Estimated by a model fitted to DFT

According to surrogate r2SCAN+rVV10, hexagonal Sr₃GaN₃(0001)/cubic Li₂Se(111) has a work of separation W_sep of 1.19 J/m². At the surrogate r2SCAN+rVV10 level, orthorhombic NbB(001)/cubic DyH₂(111) shows a work of separation W_sep of 2.51 J/m². At the surrogate r2SCAN+rVV10 level, hexagonal La(0001)/cubic Nb₃Sn(111) shows a work of separation W_sep of 2.72 J/m². At the surrogate r2SCAN+rVV10 level, P4/mmm MnPt(110) on P42/mnm Ti2N(110) shows a work of separation W_sep of 4.09 J/m². According to surrogate r2SCAN+rVV10, ε-ZnO₂H₂(010)/rhombohedral B(10-11) has a work of separation W_sep of 3.35 J/m². At the surrogate r2SCAN+rVV10 level, cubic ScAl₃(111)/L12 NbIr₃(111) shows a work of separation W_sep of 4.99 J/m². According to surrogate r2SCAN+rVV10, orthorhombic PbBr₂(001)/rhombohedral RbHoSe₂(10-14) has a work of separation W_sep of 0.44 J/m². According to surrogate r2SCAN+rVV10, Fdd2 Au2O3(100) on Cmc21 Rb2S3(110) has a work of separation W_sep of 1.15 J/m².